1. 1L molybdenum disulfide/zinc(10-10) interface: ML-r2SCAN+rVV10 unrelaxed separation energy per unit area 0.43 J/m²
2. monolayer SnSe2 on Sn(100): ML-r2SCAN+rVV10 unrelaxed separation energy per unit area 0.70 J/m²
3. 1L zirconium trisulfide/silver(111) interface: ML-r2SCAN+rVV10 unrelaxed separation energy per unit area 0.69 J/m²
4. 1L hafnium disulfide/nickel(111) interface: ML-r2SCAN+rVV10 unrelaxed separation energy per unit area 1.34 J/m²
5. monolayer SnSe2 on Al(111): ML-r2SCAN+rVV10 unrelaxed separation energy per unit area 4.88 J/m²
6. 1L h-BN/magnesium(0001) interface: ML-r2SCAN+rVV10 unrelaxed separation energy per unit area 0.19 J/m²
7. 1L tungsten disulfide/osmium(0001) interface: ML-r2SCAN+rVV10 unrelaxed separation energy per unit area 1.35 J/m²
8. 1L gallium(II) sulfide/copper(110) interface: ML-r2SCAN+rVV10 unrelaxed separation energy per unit area 0.75 J/m²